Task: estimate the ML-r2SCAN with HSE06 band edges result for a vacant O site in La$_{2}$SrGeO$_{6}$ (R$\bar{3}$, no. 148) (in the growth regime where the defect forms most readily) (remark: further charges may be stable).
Answer: defect formation energy at mid-gap 1.55 eV

Q: What does ML-r2SCAN on a learned potential's paths give for Sb vacancy diffusion in V$_{12}$Sn$_{10}$Sb$_{21}$Mo (P$\bar{3}$m1, no. 164) (path: the easiest)?
A: The migration barrier E$_{m}$ is 1.19 eV.

Task: estimate the ML-r²SCAN result for the Ge–Zn antisite pair in BaZnGe$_{3}$ (I4mm, no. 107) (charge: 0).
Answer: E$_{f}$ (close antisite pair) 0.23 eV

Q: What does ML-r2SCAN with HSE06 band edges give for a vacant S site in PbS$_{3}$ (P$\bar{4}$2$_{1}$m, no. 113) (in the growth regime where the defect forms most readily) (remark: further charges may be stable)?
A: The defect formation energy at mid-gap is 0.36 eV.

Task: estimate the ML-r²SCAN result for LuPdAsO (P4/nmm, no. 129).
Answer: bulk elastic modulus 101 GPa

Task: estimate the ML-r²SCAN result for La as a dilute alloying solute in Rh (rhodium).
Answer: solution energy relative to the elemental solute 0.44 eV

Task: estimate the ML-r2SCAN+rVV10 result for Bi as a dilute alloying solute in C (carbon) (P6$_{3}$/mmc, no. 194).
Answer: solution energy relative to the elemental solute 7.61 eV

Q: What does ML-HSE give for MgZrMoN$_{4}$ (P2$_{1}$/m, no. 11)?
A: The predicted bandgap energy is 2.40 eV.

Task: estimate the ML-r²SCAN result for Ta dissolved in Rh at 600 K.
Answer: Gibbs free energy of grain boundary segregation -0.19 eV

Task: estimate the ML-r²SCAN result for HfNi$_{4}$Al$_{3}$ (R$\bar{3}$m, no. 166).
Answer: predicted bandgap energy 0.00 eV

Task: estimate the ML-r2SCAN+rVV10 result for amorphous Ge$_{30}$Se$_{49}$Te$_{21}$ (remark: a learned potential made the glass).
Answer: formation energy E$_{f}$ -0.12 eV/atom

Task: estimate the ML-r2SCAN with HSE06 band edges result for a TiSb contact on CdSe(000$\bar{1}$) (remark: this method failed a lab check).
Answer: φ$_{Bn}$ -0.04 eV

Task: estimate the ML-r²SCAN result for ScCu$_{4}$ZnGa$_{2}$ (R$\bar{3}$m, no. 166).
Answer: predicted bandgap energy 0.00 eV

Q: What does ML-r²SCAN give for the Sr–Si antisite pair in Sr$_{3}$SiO (Imma, no. 74) (charge: 0)?
A: The E$_{f}$ (close antisite pair) is 7.40 eV.

Task: estimate the ML-r²SCAN result for KLi$_{6}$(BO$_{3}$)$_{2}$F(031) (Pnma, no. 62) (from the bulk band edges).
Answer: ionization potential 5.08 eV

Q: What does ML-r2SCAN+rVV10 give for amorphous Sn64In22Co14 oxide (remark: a learned potential made the glass)?
A: The density ρ is 6.57 g/cc.

Q: What does ML-r2SCAN and r2SCAN+rVV10 give for BiInTe$_{3}$ (P2$_{1}$/m, no. 11)?
A: The static dielectric constant ε$_{0}$ is 28.9.

Task: estimate the ML-r²SCAN result for Ba$_{2}$RhPtGa$_{6}$ (R$\bar{3}$m, no. 166).
Answer: plasma frequency ω$_{p}$ 2.50 eV

Task: estimate the ML-r2SCAN with HSE06 band edges result for a ScRh contact on GaN(000$\bar{1}$) (remark: this method failed a lab check).
Answer: φ$_{Bn}$ 0.79 eV

Task: estimate the ML-r2SCAN, quasi-harmonic to first order result for Ta$_{2}$Cu$_{5}$Be$_{2}$Al$_{3}$ (P6/mmm, no. 191).
Answer: mean linear thermal expansion coefficient at room temperature from r2SCAN 9.8 10⁻⁶/K

Q: What does ML-r²SCAN give for the (100) surface of Cr2Pt9Au (Pca21)?
A: The surface energy is 1.79 J m-2.

Q: What does an ML model of a dielectric-dependent hybrid with spin–orbit coupling give for SrHfO$_{3}$/Pb$_{0.5}$Ba$_{0.5}$TiO$_{3}$, pseudomorphic on PbZrO$_{3}$(001) (remark: this method failed a lab check)?
A: The band offset VBM(SrHfO$_{3}$) − VBM(Ba$_{0.5}$Pb$_{0.5}$TiO$_{3}$) is -1.21 eV.

Task: estimate the ML-r²SCAN result for Ag$_{3}$LaAs (P4/nmm, no. 129).
Answer: ρ(300 K) 37.9 micro-ohm cm

Q: What does ML-r2SCAN on a learned potential's paths give for Ga migration by the interstitial mechanism in ZnGa4Sb4Te (R3m) (charge: 2, path: the easiest)?
A: The migration barrier E$_{m}$ is 0.58 eV.

Task: estimate the ML-HSE result for Mg on Y's site in YBO2Se (Cmc21) (remark: further charges may be stable).
Answer: E(0/-) - E$_{VBM}$ 0.54 eV

Task: estimate the ML-r²SCAN result for a Hf contact on CdS(0001).
Answer: interface energy -1.34 J m-2

Task: estimate the ML-r2SCAN+rVV10 with HSE06 band edges result for the GaSb(100) [F$\bar{4}$3m]/Cu$_{2}$CdSnTe$_{4}$(001) [I$\bar{4}$2m] interface.
Answer: band offset VBM(GaSb) − VBM(Cu$_{2}$CdSnTe$_{4}$) 0.69 eV

Task: estimate the ML-r2SCAN+rVV10 result for amorphous Fe$_{19}$Ga$_{13}$Se$_{14}$Te$_{54}$ (remark: a learned potential made the glass).
Answer: formation energy E$_{f}$ -0.18 eV/atom

Task: estimate the ML-r2SCAN+U result for CaCr$_{2}$HfO$_{6}$ (R3, no. 146).
Answer: shear elastic modulus 93 GPa

Q: What does ML-r2SCAN+rVV10 give for Al(001) on NbN(001) (rock salt structure) (remark: this method failed a lab check)?
A: The work of separation is 1.67 J m-2.

Task: estimate the ML-HSE06 with spin–orbit coupling result for InP$_{0.9375}$As$_{0.0625}$/In$_{0.625}$Al$_{0.375}$As$_{0.875}$P$_{0.125}$, pseudomorphic on Zn$_{0.03}$Cd$_{0.97}$S(001) (remark: this method failed a lab check).
Answer: band offset VBM(InAs$_{0.0625}$P$_{0.9375}$) − VBM(In$_{0.625}$Al$_{0.375}$As$_{0.875}$P$_{0.125}$) -0.20 eV

Task: estimate the ML-r²SCAN result for TaNb3Ti2Mo6 (P-62m).
Answer: plasma frequency ω$_{p}$ 5.77 eV